Task: estimate the ML-r²SCAN result for monoclinic Hf$_2$ZrO$_6$ (P2$_1$/c, monoclinic).
Answer: static ε$_r$ 19.8

Q: What does ML-r²SCAN give for V and N on each other's sites in V4N5 (I4/m) (charge: 0)?
A: The formation energy of a close antisite pair is 6.48 eV.

Q: What does ML-r²SCAN give for amorphous Ta88Si9Hf3 oxide (remark: a learned potential made the glass)?
A: The static relative permittivity ε$_r$ is 16.7.

Task: estimate the ML-r²SCAN result for non-crystalline Al$_{0.57}$Si$_{0.37}$La$_{0.06}$O$_x$N$_y$ (N/(N+O) = 0.35) (remark: a learned potential made the glass).
Answer: ΔE$_{form}$ -2.38 eV per atom

Task: estimate the ML-PBEsol result for orthorhombic Y$_2$Cu$_2$Sb (Immm, orthorhombic).
Answer: electrical resistivity at 300 K 44.0 μΩ·cm

Task: estimate the ML-r²SCAN, quasi-harmonic to first order result for tetragonal Cu$_5$PbAs (P4/mmm, tetragonal).
Answer: r²SCAN orientation-averaged coefficient of linear thermal expansion at 300 K 20.5 ppm/°C

Q: What does ML-r²SCAN+rVV10 and HSE06 give for triclinic C$_2$H$_{12}$F$_6$N$_2$O$_6$P$_2$U$_2$ (P$\bar{1}$, triclinic)?
A: The clamped-ion dielectric permittivity ε(∞) is 2.62.

Q: What does ML-r²SCAN give for tetragonal MnAu$_5$Sb (P4/mmm, tetragonal)?
A: The bulk modulus B$_0$ is 113 GPa.

Q: What does ML-HSE06 give for monoclinic K$_2$TlInI$_4$ (P2/m, monoclinic)?
A: The predicted energy band gap is 3.25 eV.

Q: What does ML-r²SCAN give for trigonal ScZr$_2$TlB$_5$ (P$\bar{3}$m1, trigonal)?
A: The plasma frequency is 3.78 eV.

Task: estimate the ML-r²SCAN+rVV10 result for monoclinic CsSc$_{13}$Ti$_6$S$_{32}$ (P2/m, monoclinic).
Answer: G-modulus 17.0 GPa

Q: What does ML-r²SCAN+rVV10 give for non-crystalline Hf$_{15}$P$_{32}$Si$_{14}$Te$_{39}$ (remark: a learned potential made the glass)?
A: The volumetric mass density is 5.29 g/cm3.